| Formula | Space group | Theory | Density of states at the Fermi level with spin-orbit coupling [per eV per atom] |
|---|---|---|---|
| AgPd₈ | I4/mmm, #139 | ML-r2SCAN | 1.40 |